Estimates, from a fitted model

# ML-estimated band gap E_g [eV]; ML-estimated coefficient of thermal conductivity [W/(m K)]; ML-estimated high-frequency dielectric constant; ML-estimated Young modulus [GPa]
Yb0.2Pr0.8VO4: 3.10 4.0 3.84 118
Ge0.99V0.01Te: 0.66 1.9 41.4 54
Ag3Br0.54SI0.46: 1.03 0.24 6.3 30.6
Al4SiO8 (C2/m): 7.91 10 2.79 280
Hg3S1.9Te0.1F2: 2.66 0.44 5.0 37.7
Na4MgSi1.25Ge0.75Se6: 2.60 0.62 4.70 36.7
CaCdGe2O6: 4.32 4.4 3.34 125
NaH3(SO3)2: 6.66 1.4 2.48 32.2